Estimates, from a fitted model

# ML-estimated band gap E_g [eV]; ML-estimated Debye temperature θ_D [kelvins]
B2K8Ni2O13Si2 = 3.81 390
CuGaNd3Se7 = 1.82 240
PSe3Yb = 1.29 190
LiO5PrW = 3.71 380
H0.8K1.2S = 4.06 210
Li2NiSe4Zr (I222, #23) = 0.84 250
Ge2Dy3InS4Se6 = 1.93 230
I2O7 (C2/c, #15) = 3.06 270